Task: estimate the ML-HSE06 with spin-orbit coupling where it matters result for LiSr6Al6PaO18 (R-3) (carriers: electrons).
Answer: effective mass of electrons 26.4 m_e

Q: What does ML-r2SCAN+rVV10 give for monoclinic rubidium lithium yttrium chloride RbLiYCl5 (Cm)?
A: The heat of formation is -2.46 eV per atom.

Q: What does ML-r2SCAN give for GeNiZn5 (P4/mmm)?
A: The plasma energy is 6.64 eV.

Q: What does ML-r2SCAN with HSE06 band edges give for Br on O's site in SrZnO2 (Pnma) (remark: further charges may be stable)?
A: The (1+/0) donor level above the valence band is 3.81 eV.

Task: estimate the ML model of a dielectric-dependent hybrid with spin–orbit coupling result for a KTaO3/LaScO3 heterostructure grown on SrTiO3(001) (remark: this method failed a lab check).
Answer: VBO (first layer relative to the second layer) -0.29 eV

Q: What does ML-r2SCAN+rVV10 give for two-layer TaSe2I2 (remark: this method failed a lab check)?
A: The interfacial work of separation is 0.233 J/m2.

Q: What does ML-r2SCAN+rVV10 give for LaNiSb2 (P4/nmm)?
A: The modulus of elasticity in shear is 34.7 GPa.

Q: What does ML-HSE06 with spin–orbit coupling give for a ZnS/MgS1−xSex (x = 0.5) heterostructure grown on InP(001) (remark: this method failed a lab check)?
A: The VBO (first layer relative to the second layer) is 0.79 eV.

Q: What does ML-r2SCAN give for triclinic Ge3O12Sr2Tc2 (P-1) (300 K)?
A: The monoisotopic lattice thermal conductivity is 3.8 W/m-K.

Task: estimate the ML-r2SCAN result for ScRhGe (P-62m).
Answer: estimated band-gap energy 0.00 eV

Q: What does ML-r2SCAN+rVV10 give for RhTeCl (C2/m)?
A: The heat of formation is -0.68 eV per atom.

Task: estimate the ML-r2SCAN result for Zr3Ga4Sb8Os2Pt4 (I-42m) (at 300 K).
Answer: monoisotopic lattice thermal conductivity 5.3 W/m-K

Q: What does ML-r2SCAN give for monoclinic FLaO4Se (C2/m)?
A: The effective mass of electrons is 1.45 m_e.

Task: estimate the ML-r2SCAN+rVV10 with HSE06 band edges result for Fm-3m Ag(100) on Pm-3m KMgF3(100) (remark: this method failed a lab check).
Answer: electron Schottky barrier 4.06 eV

Q: What does ML-r2SCAN+rVV10 give for the (11-1) face of monoclinic thallium nickel tungsten oxide Tl4NiWO6 (C2/m)?
A: The VBM depth below vacuum is 4.69 eV.

Q: What does ML-r2SCAN give for 56.9Sc2O3-15.5Y2O3-27.6SiO2 glass (mol%) (remark: a learned potential made the glass)?
A: The estimated band gap Eg including band-tail states is 4.19 eV.